Surrogate-model predictions

With ML-predicted DFT-HSE06, we obtain for N on O's site next to Zn on Zr's site in monoclinic ZrO2 (space group P21/c) an E<sub>b</sub> for Fermi level at the conduction band minimum (> 0 is attractive) of -0.44 eV. With ML-predicted DFT-HSE06, we obtain for C at an interstitial site paired with Hf incorporated on the Si sublattice in α-quartz silicon(IV) oxide an E<sub>b</sub> for Hf<sub>Si</sub> (q = 0) + C<sub>i</sub> (q = +2) → (Hf<sub>Si</sub>-C<sub>i</sub>) (q = +2) (> 0 is attractive) of 0.63 eV. Calculations on a vacancy of O next to interstitial Cr in theta-Al2O3 (space group C2/m) with ML-estimated DFT-HSE06 yield an E<sub>b</sub> for neutral defects (> 0 is attractive) of 1.29 eV. With ML-DFT-HSE06, we obtain for In on Ga's site next to interstitial Mn in wurtzite GaN (space group P63mc) an E<sub>b</sub> for Fermi level at the conduction band minimum (> 0 is attractive) of 0.09 eV. Calculations on a missing Zn atom paired with Ca incorporated on the Zn sublattice in monoclinic indium gallium zinc oxide (InGaZnO<sub>4</sub>) (space group #10) (ordered alloy structure) with ML-DFT-HSE06 yield an E<sub>b</sub> for Ca<sub>Zn</sub> (q = 0) + v<sub>Zn</sub> (q = +1) → (Ca<sub>Zn</sub>-v<sub>Zn</sub>) (q = +1) (> 0 is attractive) of 0.4 eV. With ML-predicted DFT-HSE06, we obtain for a missing Al atom paired with Mn incorporated on the Al sublattice in 2H-aluminium nitride an E<sub>b</sub> for Mn<sub>Al</sub> (q = -1) + v<sub>Al</sub> (q = -3) → (Mn<sub>Al</sub>-v<sub>Al</sub>) (q = -4) (> 0 is attractive) of -1.37 eV. Calculations on O at an interstitial site paired with K at an interstitial site in 4H-carborundum with surrogate DFT-HSE06 yield an E<sub>b</sub> for K<sub>i</sub> (q = +1) + O<sub>i</sub> (q = -2) → (K<sub>i</sub>-O<sub>i</sub>) (q = -1) (> 0 is attractive) of 1.49 eV. Calculations on Sn incorporated on the Zn sublattice paired with Ca incorporated on the Zn sublattice in zinc-blende ZnS (space group #216) with ML-DFT-HSE06 yield an E<sub>b</sub> for neutral defects (> 0 is attractive) of 0.15 eV. With estimated DFT-HSE06, we obtain for Co at an interstitial site paired with N incorporated on the O sublattice in ferroelectric orthorhombic hafnium(IV) oxide an E<sub>b</sub> for N<sub>O</sub> (q = -1) + Co<sub>i</sub> (q = -3) → (N<sub>O</sub>-Co<sub>i</sub>) (q = -4) (> 0 is attractive) of -0.02 eV. With ML-DFT-HSE06, we obtain for substitutional Ge paired with substitutional Ag in diamond cubic elemental silicon an E<sub>b</sub> for Fermi level at the conduction band minimum (> 0 is attractive) of 0.09 eV.